Predictions of a model fitted to DFT (not calculations)

| formula | space group | case | theory | remark | result |
|---|---|---|---|---|---|
| In0.25Al0.75Sb/GaAs0.5Sb0.5 heterojunction on InP(001) | - | - | ML-HSE06+SOC | this method failed a lab check | valence band offset ΔEv (positive if lower in GaAs0.5Sb0.5) 0.2 eV |
| Si3YN | Pm-3m | (100) surface | ML-r²SCAN | - | specific surface energy 0.6 J/m² |
| amorphous Si93La4Ta3 oxynitride with 22% N | - | - | ML-HSE06 | a learned potential made the glass | estimated band gap Eg including band-tail states 4.3 eV |
| K4HfTiF12 (potassium hafnium titanium fluoride) | Fm-3m | (110) face, from the bulk band edges | ML-r²SCAN | - | ionization potential 8.7 eV |
| LuB2 deposited on SiGe(001) | - | - | ML-r2SCAN with HSE06 band edges | this method failed a lab check | Schottky barrier height for electrons 0.5 eV |
| Fm-3m Au(111) on F-43m NdPdBi(110) | - | - | ML-r2SCAN+rVV10 with HSE06 band edges | this method failed a lab check; 4f levels left out | Schottky barrier height for electrons 0.2 eV |
| ordered Sn0.25Si0.75(110) surface | P-4m2 | - | ML-r2SCAN+rVV10 | - | specific surface energy 1.3 J/m² |
| intermetallic Sr2PtIn(013) surface | Amm2 | - | ML-r²SCAN | - | E_vac − EF 2.8 eV |
| Sr4MnCr2FeO12 | I222 | - | ML-r2SCAN+U and HSE06 | - | electronic contribution to the dielectric constant 5.7 |
| Pt | I41/amd | isolated Ga solute atom | ML-r²SCAN | - | ΔH_sol (elemental solute reference) -1.8 eV |
| MgMoO4(010) (C2/m)/C(111) (Fd-3m) interface, coincidence cell 2 | - | - | ML-r2SCAN+rVV10 with HSE06 band edges | - | valence band offset ΔEv (positive if lower in C) -1.6 eV |
| amorphous Ta–N (82 at.% Ta and 18 at.% N) | - | - | ML-r²SCAN | a learned potential made the glass; the modulus is about 15% above a fully relaxed glass's | E 190 GPa |